Surrogate-model predictions for possibly hypothetical materials (not calculations).

According to ML-DFT (r2SCAN), orthorhombic BaIn4Ti2 (Cmmm) has a −ε1/ε2 at 633 nm of 0.09.
According to ML-DFT (r2SCAN), tetragonal NdNi9Si2 (I41/amd) has a −ε1/ε2 at 633 nm of 0.48.
According to ML-DFT (r2SCAN), triclinic Sc2Ga3Co4Pt5Rh6 (P-1) has a −ε1/ε2 at 633 nm of 0.10.
At the ML-DFT (r2SCAN) level, MgAlGa3Fe10Pt4 (P3m1) shows a −ε1/ε2 at 633 nm of 0.19.
At the ML-DFT (r2SCAN) level, hexagonal SiMo2 (P63/mmc) shows a −ε1/ε2 at 633 nm of 0.05.
According to ML-DFT (r2SCAN), MgHf2CrC4 (I4/m) has a −ε1/ε2 at 633 nm of 0.03.
According to ML-DFT (r2SCAN), tetragonal La2RhPd3Si4 (P-4m2) has a −ε1/ε2 at 633 nm of 0.16.
At the ML-DFT (r2SCAN) level, trigonal Sr2Al3Mg4 (P-3m1) shows a −ε1/ε2 at 633 nm of 0.47.